{"formula": "SrPbSiO5", "sg": "No. 15", "xc": "ML-DFT-r2SCAN", "max. phonon frequency [cm⁻¹]": 987}
{"formula": "YSnAsO6", "sg": "No. 163", "xc": "ML-DFT-r2SCAN", "max. phonon frequency [cm⁻¹]": 743}
{"formula": "KHg(CN)2Cl", "sg": "No. 63", "xc": "ML-r2SCAN+rVV10", "max. phonon frequency [cm⁻¹]": 2262}
{"formula": "Ni14Sb3P21Rh2", "sg": "No. 194", "xc": "ML-DFT-r2SCAN", "max. phonon frequency [cm⁻¹]": 453}
{"formula": "K2HfO3", "sg": "No. 50", "xc": "ML-DFT-r2SCAN", "max. phonon frequency [cm⁻¹]": 778}
{"formula": "Gd(OH)2Cl", "sg": "No. 11", "xc": "ML-DFT-r2SCAN", "max. phonon frequency [cm⁻¹]": 3768}
{"formula": "SrZn13", "sg": "No. 226", "xc": "ML-DFT-r2SCAN", "max. phonon frequency [cm⁻¹]": 240}
{"formula": "YIn2Li2", "sg": "I4/mmm", "xc": "ML-DFT-r2SCAN", "max. phonon frequency [cm⁻¹]": 357}
{"formula": "CuZr2O5", "sg": "No. 65", "xc": "ML-DFT-r2SCAN", "max. phonon frequency [cm⁻¹]": 771}
{"formula": "Ba4Mn3O7(BO3)", "sg": "No. 38", "xc": "ML-r2SCAN+U", "max. phonon frequency [cm⁻¹]": 1271}
{"formula": "GaPO4", "sg": "No. 30", "xc": "ML-DFT-r2SCAN", "max. phonon frequency [cm⁻¹]": 1260}
{"formula": "Co2HfZn", "sg": "No. 225", "xc": "ML-DFT-r2SCAN", "max. phonon frequency [cm⁻¹]": 260}